Machine-learning estimates, not calculations

{"formula": "P63/mmc Cd(0001) on Pm-3n V3Sn(100)", "xc": "ML-predicted r²SCAN+rVV10", "work of separation [J/m²]": 2.1}
{"formula": "P4/mbm Hf3Ge2(100) on P63/mmc Ti(0001)", "xc": "ML-predicted r²SCAN+rVV10", "work of separation [J/m²]": 3.9}